README: all listed values are machine-learned estimates of what the stated method would give and should not be cited as calculations or measurements. Some random noise has been added.

In surrogate hybrid DFT (HSE06), the E_bind for neutral defects (positive means attraction) associated with the (Zn_{i}–Mn_{In}) defect complex in ZB InP is about 1.2 eV.
Within the surrogate DFT (r2SCAN) approximation, the interface segregation energy for the Sn_Si substitutional defect at the interface between Ta₂Si (CuAl2 type) and SiGe (100) (remark: an idealized interface) takes the value about 0.1 eV.
For the Si–N complex (Si_S–N_S) in zinc-blende ZnS, surrogate hybrid DFT (HSE06) gives the pair binding energy for neutral pair from neutral constituents (energy released on pairing) as 0.86 eV.
The surrogate DFT (r2SCAN) prediction for the relaxed separation energy per unit area of Pd (001) on rhombohedral oxyfluoride-type YOF (0001) with an amount of C equivalent to 1/3 ML between them (remark: not checked against measurements) is 0.2 J m⁻².
The surrogate DFT (r2SCAN) relaxed work of adhesion for the Rh (111)/olivine-type BeAl₂O₄ (100) junction incorporating Cl at an areal density of 8.3 nm^-2 (remark: not checked against measurements) is 0.48 J m⁻².
The surrogate hybrid DFT (HSE06) value of the binding energy (positive if they attract) (between neutral defects) for the P_Hf-N_i complex in ordered Hf0.5Zr0.5O2 (No. 7, alloy with ordered site occupancy) is 4.69 eV.
If surrogate r2SCAN+rVV10 is used for the In (101)/orthorhombic perovskite-type LaGaO₃ (120) junction incorporating a sheet density of 8.8e14 C atoms per cm² (remark: this method failed a lab check: a work of adhesion's change between two substrates), the resulting interfacial work of separation (both surfaces relaxed, impurity retained by the one that binds it more strongly) is 0.8 J m⁻².
The best-site segregation energy obtained with surrogate DFT (r2SCAN) for Ru at an interstitial site at the boundary between Si (100) and a film of La₅Si₃ (remark: an idealized interface) is -1.8 eV.
Checked the surrogate DFT (r2SCAN) relaxed separation energy per unit area for lithium niobate-type LiTaO₃ (101̄0) coated with Cr (110), with 8.5 atoms/nm² of S at the boundary (remark: not checked against measurements) and got 0.0 J m⁻².
Using surrogate DFT (r2SCAN), we find that the bulk-to-interface segregation energy for substitutional Te on the Si site in the interfacial region of TiGe₂/SiGe (100) (remark: an idealized interface) is about -1.08 eV.
We consider the In (101)/wurtzite-type ZnO (101̄0) interface with S at 11.9 atoms per nm² (remark: not checked against measurements), for which the surrogate DFT (r2SCAN) relaxed interfacial work of separation is about 0.8 J m⁻².
System: Mo (110) bonded to bixbyite-type Y₂O₃ (110) with 0.50 ML of N in between (remark: this method failed a lab check: a work of adhesion's change between two substrates); functional: surrogate r2SCAN+rVV10; work of separation: 1.5 J m⁻².
Within the surrogate DFT (r2SCAN) approximation, the interface segregation energy (lowest-energy interface site minus semiconductor bulk site) for the N interstitial placed at the Sc₀.₆La₀.₄O₁.₅-on-Si (100) interface (remark: an idealized interface; a learned potential made the glass) takes the value -0.8 eV.
Estimated binding energy (positive means attraction) for neutral pair from neutral constituents for interstitial N next to interstitial Zr in MgO (Fm-3m) (surrogate hybrid DFT (HSE06)): 7.7 eV.
